Surrogate-model predictions

ML-estimated hybrid DFT (HSE06) gives Ge on Ti's site next to Sn on Sr's site in tetragonal SrTiO3 (I4/mcm) (remark: shallow levels aren't counted) a transition level (0/2+) above Ev of 2.64 eV.
ML-predicted hybrid DFT (HSE06) predicts that Bi on Si's site next to a vacancy of Si in 4H-SiC (P63mc) has an E_bind ((Bi_Si–V_Si)^{+} formed from Bi_Si^{+} + V_Si^{0}, positive means attraction) of 0.54 eV.
ML-estimated hybrid DFT (HSE06) gives a N–O defect pair (N_i–O_F) in fluorite CaF2 (remark: shallow levels aren't counted) a donor level (0/+) below Ec of 5.95 eV.
ML-estimated hybrid DFT (HSE06) predicts that a Re–I defect pair (Re_Mo–I_S) in molybdenite (MoS2) (P6_3/mmc, No. 194) (remark: shallow levels aren't counted) has a donor level (0/+) above Ev of 1.31 eV.
estimated hybrid DFT (HSE06) predicts that a Li–I defect pair (Li_i–I_N) in α-GaN has an E_bind ((I_N–Li_i)^{3+} formed from I_N^{2+} + Li_i^{+}, positive means attraction) of -0.67 eV.
ML-estimated hybrid DFT (HSE06) predicts that B on Zr's site next to Ba on Zr's site in monoclinic ZrO2 (P21/c) (remark: shallow levels aren't counted) has an acceptor level (-/0) above Ev of 0.98 eV.
ML-predicted hybrid DFT (HSE06) predicts that a Li–B defect pair (Li_i–B_Ge) in zinc-blende GeSi (F-43m, No. 216) (compositionally ordered alloy) has an E_bind ((B_Ge–Li_i)^{0} formed from B_Ge^{-} + Li_i^{+}, positive means attraction) of 0.3 eV.
surrogate DFT (r2SCAN) predicts that Ti migration by the interstitial mechanism in AlN (P63mc) (wurtzite, charge 0) has a migration barrier of 1.87 eV.
estimated hybrid DFT (HSE06) predicts that a Be–Hf defect pair (Be_i–Hf_Ga) in zinc-blende AsGa (F-43m, No. 216) (remark: shallow levels aren't counted) has a transition level (+/3+) below Ec of 0.78 eV.
estimated hybrid DFT (HSE06) predicts that an O–P defect pair (O_i–P_O) in beta-Ga2O3 (C2/m, No. 12) has an E_bind ((P_O–O_i)^{+} formed from P_O^{+} + O_i^{0}, positive means attraction) of 2.33 eV.
estimated hybrid DFT (HSE06) gives a vacancy–Nb defect pair (V_Ge–Nb_Ge) in α-quartz GeO2 (remark: shallow levels aren't counted) a transition level (3-/-) above Ev of 4.22 eV.
estimated hybrid DFT (HSE06) gives a K–Cr defect pair (K_i–Cr_i) in HfO2 (Pca2_1, No. 29) an E_bind (EF at midgap, positive means attraction) of -0.01 eV.
estimated hybrid DFT (HSE06) gives a P–Mo defect pair (P_W–Mo_W) in 2H-S2W (remark: shallow levels aren't counted) an acceptor level (-/0) above Ev of 0.21 eV.
ML-predicted hybrid DFT (HSE06) gives a N–Ti defect pair (N_i–Ti_Si) in zircon (O4SiZr) (remark: shallow levels aren't counted) a donor level (0/+) above Ev of 2.56 eV.
ML-predicted hybrid DFT (HSE06) predicts that a Lu–Ba defect pair (Lu_Zr–Ba_Zr) in HfO4Zr (Pc, No. 7) (compositionally ordered alloy) (remark: shallow levels aren't counted) has a donor level (0/+) above Ev of 0.67 eV.
estimated hybrid DFT (HSE06) predicts that a vacancy–Hf defect pair (V_Si–Hf_Si) in beta-N4Si3 (remark: shallow levels aren't counted) has a transition level (4-/3-) above Ev of 3.27 eV.
ML-estimated hybrid DFT (HSE06) gives a Sc–Fe defect pair (Sc_Ga–Fe_Zn) in GaInO4Zn (P2/m, No. 10) (compositionally ordered alloy) an E_bind ((Fe_Zn–Sc_Ga)^{+} formed from Fe_Zn^{+} + Sc_Ga^{0}, positive means attraction) of 0.07 eV.
ML-estimated hybrid DFT (HSE06) predicts that a vacancy–W defect pair (V_Be–W_Be) in wurtzite BeO has an E_bind ((W_Be–V_Be)^{4-} formed from W_Be^{2-} + V_Be^{2-}, positive means attraction) of -1.26 eV.
surrogate DFT (r2SCAN) gives interstitial Co diffusion in corundum Al2O3 (R-3c, No. 167) (neutral) a migration barrier of 1.77 eV.
ML-estimated hybrid DFT (HSE06) gives a H–Cu defect pair (H_i–Cu_i) in zinc-blende InP (F-43m, No. 216) an E_bind ((Cu_i–H_i)^{0} formed from Cu_i^{+} + H_i^{-}, positive means attraction) of 0.88 eV.
surrogate hybrid DFT (HSE06) predicts that a Sn–Ca defect pair (Sn_Zn–Ca_Zn) in wurtzite OZn (P6_3mc, No. 186) has an E_bind (neutral pair from neutral constituents, positive means attraction) of 0.03 eV.
ML-predicted hybrid DFT (HSE06) gives a Fe–P defect pair (Fe_i–P_Si) in alpha-quartz O2Si (P3_221, No. 154) (remark: shallow levels aren't counted) a triple donor level (2+/3+) above Ev of 0.49 eV.
estimated hybrid DFT (HSE06) gives a H–Ag defect pair (H_i–Ag_In) in bixbyite In2O3 (Ia-3, No. 206) an E_bind (neutral pair from neutral constituents, positive means attraction) of 2.39 eV.
ML-predicted hybrid DFT (HSE06) predicts that a S–Ge defect pair (S_O–Ge_Sn) in alpha-OSn has an E_bind (EF at the VBM, positive means attraction) of 0.03 eV.